ML estimates for materials that may not exist (not first-principles results):

We ran ML-r²SCAN on Ti3Sb on a-HfO2 (remark: a learned potential made the glass; this method failed a lab check) and found that its effective workfunction Φ_eff is 3.5 eV. When GaPb on a-ZrO2, with 7 interfacial O atoms per nm² is calculated with ML-r²SCAN (remark: a learned potential made the glass; this method failed a lab check), the effective workfunction Φ_eff is 4.6 eV. We ran ML-r²SCAN on Rh3Ta on a-ZrO2 (remark: a learned potential made the glass; this method failed a lab check) and found that its effective workfunction Φ_eff is 4.4 eV. We ran ML-r²SCAN on largely disordered BeRh on a-HfSiO4, with 7 interfacial O atoms per nm² (remark: a learned potential made the glass; this method failed a lab check) and found that its effective workfunction Φ_eff is 5.0 eV. When MnMo on a-Al2O3 is calculated with ML-r²SCAN (remark: a learned potential made the glass; this method failed a lab check), the effective workfunction Φ_eff is 4.0 eV. We ran ML-r²SCAN on crystalline Rh3Ti on a-HfSiO4 (remark: a learned potential made the glass; this method failed a lab check) and found that its effective workfunction Φ_eff is 4.7 eV. When largely disordered Hf3Ru on a-HfO2, with 7 interfacial O atoms per nm² is calculated with ML-r²SCAN (remark: a learned potential made the glass; this method failed a lab check), the effective workfunction Φ_eff is 3.5 eV. When crystalline Nb3Ca on amorphous Al2O3 is calculated with ML-r²SCAN (remark: a learned potential made the glass; this method failed a lab check), the effective workfunction Φ_eff is 3.4 eV. When Nb3Bi on a-Al2O3 is calculated with ML-r²SCAN (remark: a learned potential made the glass; this method failed a lab check), the effective workfunction Φ_eff is 4.2 eV. We ran ML-r²SCAN on largely disordered Pt3La on a-Al2O3 (remark: a learned potential made the glass; this method failed a lab check) and found that its effective workfunction Φ_eff is 4.2 eV. We ran ML-r²SCAN on W3Al on a-HfO2 (remark: a learned potential made the glass; this method failed a lab check) and found that its effective workfunction Φ_eff is 3.7 eV. We ran ML-r²SCAN on crystalline HfWN2 on amorphous HfO2 with 7 O/nm² between them (remark: a learned potential made the glass; this method failed a lab check) and found that its effective workfunction Φ_eff is 4.7 eV. When Mn on amorphous Al2O3 is calculated with ML-r²SCAN (remark: a learned potential made the glass; this method failed a lab check), the effective workfunction Φ_eff is 4.2 eV. When crystalline Zr3HfC4 on a-Al2O3 is calculated with ML-r²SCAN (remark: a learned potential made the glass; this method failed a lab check), the effective workfunction Φ_eff is 4.5 eV. When crystalline Mo3Pd on a-ZrO2, with 7 interfacial O atoms per nm² is calculated with ML-r²SCAN (remark: a learned potential made the glass; this method failed a lab check), the effective workfunction Φ_eff is 4.6 eV. We ran ML-r²SCAN on Hf3Ag on a-HfSiO4 (remark: a learned potential made the glass; this method failed a lab check) and found that its effective workfunction Φ_eff is 3.9 eV. When largely disordered ScTa on a-SiO2 is calculated with ML-r²SCAN (remark: a learned potential made the glass; this method failed a lab check), the effective workfunction Φ_eff is 3.4 eV. We ran ML-r²SCAN on Pd3Ta on a-Al2O3, with 4.5 interfacial O atoms per nm² (remark: a learned potential made the glass; this method failed a lab check) and found that its effective workfunction Φ_eff is 5.2 eV. When largely disordered Y3Ti on a-Al2O3 is calculated with ML-r²SCAN (remark: a learned potential made the glass; this method failed a lab check), the effective workfunction Φ_eff is 3.3 eV. When crystalline Zr3NbC4 on amorphous HfO2 with 2 O/nm² between them is calculated with ML-r²SCAN (remark: a learned potential made the glass; this method failed a lab check), the effective workfunction Φ_eff is 3.6 eV. We ran ML-r²SCAN on BiNi on a-HfO2 (remark: a learned potential made the glass; this method failed a lab check) and found that its effective workfunction Φ_eff is 4.4 eV. We ran ML-r²SCAN on ScZn on a-ZrO2 (remark: a learned potential made the glass; this method failed a lab check) and found that its effective workfunction Φ_eff is 3.6 eV. When AlAg on a-HfO2 is calculated with ML-r²SCAN (remark: a learned potential made the glass; this method failed a lab check), the effective workfunction Φ_eff is 3.5 eV. We ran ML-r²SCAN on Ca3Hf on a-HfO2 (remark: a learned potential made the glass; this method failed a lab check) and found that its effective workfunction Φ_eff is 3.2 eV.